Surrogate-model predictions

| compound | space group | case | method | complex binding energy for total charge +1 [eV] |
|---|---|---|---|---|
| 4H-SiC | P63mc | N on C's site next to Ru on C's site | ML-HSE06 | 0.33 |